Y5Se5S2 in C2/m by ML-r2SCAN+rVV10 => reflectance at 650 nm 16.5 %
monoclinic BaCrTe₂F in P2₁/m, #11 by ML-r2SCAN => F_vib(1000 K) -453 meV atom⁻¹
hexagonal ordered Ca₀.₅Sr₀.₅AuSb in P6₃/mmc, #194 by ML-r2SCAN+rVV10 => ε2 at 1 eV excluding the intraband (Drude) term 7.3
tetragonal Ca₅PdGa₂ in I4/mcm, #140 by ML-r2SCAN => average elastic wave velocity vm 2.28 km s⁻¹